Values estimated by a neural network for possibly hypothetical materials.

At the ML-r²SCAN with HSE06's shift level, 35.7La2O3–41.3ZrO2–16.7Y2O3–6.3Sc2O3 glass (mol%) (remark: a learned potential made the glass; this method failed a lab check) shows a predicted Tauc gap of 5.2 eV.
At the ML-r²SCAN+rVV10 level, orthorhombic Rb2MgBr4 (Pbam) shows a shear elastic modulus of 10 GPa.